# Estimates from a network trained on simulations for real and hypothetical materials

At the ML-r2SCAN meta-GGA level, Sc9Pt10 [P4/m, No. 83] (remark: without LO-TO splitting) shows a highest optical phonon frequency at Γ of 254 cm⁻¹.

At the ML-r2SCAN meta-GGA level, HfTa2N2 [P63/mmc] shows a predicted bandgap of 0.00 eV.